Compound	Functional	Remark	Density [g/cm³]
amorphous zirconium yttrium oxide (Zr0.89Y0.11O1.945)	ML-r²SCAN+rVV10	a learned potential made the glass	5.5
amorphous YSiON (20.7 at.% Y, 19.9 at.% Si, 36.2 at.% O and 23.1 at.% N)	ML-r²SCAN+rVV10	a learned potential made the glass	4.2
amorphous Te-Ga-Se-Ge (26 at.% Ga, 20 at.% Se and 17 at.% Ge, balance Te)	ML-r²SCAN+rVV10	a learned potential made the glass	5.1
amorphous W38Ta49Mo13	ML-DFT (r2SCAN)	a learned potential made the glass	15.9
amorphous phosphorus hafnium germanium oxide (Hf/(P+Hf+Ge) = 0.23, Ge/(P+Hf+Ge) = 0.1)	ML-r²SCAN+rVV10	a learned potential made the glass	3.8
amorphous Ge32Se28Al40	ML-r²SCAN+rVV10	a learned potential made the glass	4.1
amorphous aluminum calcium boron oxide (Al0.76Ca0.13B0.11O1.435)	ML-r²SCAN+rVV10	a learned potential made the glass	3.0
amorphous Ge-Ga-Se (20 at.% Ga and 7 at.% Se, balance Ge)	ML-r²SCAN+rVV10	a learned potential made the glass	5.3